Compound; Symmetry; Functional; Remark; Highest phonon wavenumber at q = 0 (without LO–TO splitting) [cm-1]
K2CaH4; I4/mmm; ML-r²SCAN; without LO-TO splitting; 1155
HfNaGeOF₆; P321, #150; ML-r2SCANh; without LO-TO splitting; 788
Nb₃CaS₈; Cm, #8; ML-PBEsol+U; without LO-TO splitting; 434
NH4InPO4·H2O; Pmn21; ML-r2SCAN+U+rVV10; without LO-TO splitting; 3697
MoGa₃O₆; P1, #1; ML-r2SCAN+U; without LO-TO splitting; 741
Ni₂TiO₄ (nickel orthotitanate); Imma, #74; ML-r2SCAN+U; without LO-TO splitting; 709
Mo₂ScNaO₈; C2/c, #15; ML-r²SCAN; without LO-TO splitting; 938
Ca3Mg3Cu4O8F4; P1; ML-r²SCAN; without LO-TO splitting; 661
In₂Cd₃Ge₃O₁₂; Ia3̄d, #230; ML-r²SCAN; without LO-TO splitting; 830
Be₂SrN₂; I4/mcm, #140; ML-r²SCAN; without LO-TO splitting; 1026
FeTiF6; P-31c; ML-r²SCAN; without LO-TO splitting; 641
ThLaSbO₆; P312, #149; ML-r²SCAN; without LO-TO splitting; 660
BiCaF₅; P2₁/c, #14; ML-r²SCAN; without LO-TO splitting; 482
Y3HgSbS7; P63; ML-r²SCAN; without LO-TO splitting; 353
RhAgRb₂H₆; P3̄m1, #164; ML-r²SCAN; without LO-TO splitting; 1837
YSc2; Cmcm; ML-r²SCAN; without LO-TO splitting; 197
HfCaSr₃O₆; R3̄c, #167; ML-r²SCAN; without LO-TO splitting; 647
Nb₂Ca₅O₁₀; Cmc2₁, #36; ML-r2SCANh; without LO-TO splitting; 846
VTiCrO₆; Pm, #6; ML-PBEsol+U; without LO-TO splitting; 832
strontium pyroantimonate weberite; -; ML-HSE; without LO-TO splitting; 812
CdMgTe₂; R3m, #160; ML-HSE06+D3; without LO-TO splitting; 258
Mn₃Ca₄O₈Cl₂; I4/mmm, #139; ML-r2SCAN+U+rVV10; without LO-TO splitting; 689
CuGa₂P₄O₁₄; P2₁/c, #14; ML-r2SCAN+U; without LO-TO splitting; 1271
ClGaO₃; Pm3̄m, #221; ML-r²SCAN; without LO-TO splitting; 829
Bi₂ZnO₄; C2/m, #12; ML-r²SCAN; without LO-TO splitting; 580
RbScO2; R-3m; ML-HSE; without LO-TO splitting; 547
HgRb₂GeTe₄; I4̄2m, #121; ML-r2SCAN+rVV10; without LO-TO splitting; 221
AlYTe₃; Ama2, #40; ML-r2SCAN+rVV10; without LO-TO splitting; 343
C₁₀H₈N₂O₇P₂Sn₃; P1̄, #2; ML-r2SCAN+rVV10; without LO-TO splitting; 3262
CuInO₅As; Pnma, #62; ML-r2SCAN+rVV10; without LO-TO splitting; 907
Ni₂O₇S; Pmn2₁, #31; ML-r2SCAN+U; without LO-TO splitting; 1230
BeSm₂O₄; Pna2₁, #33; ML-r²SCAN; without LO-TO splitting; 889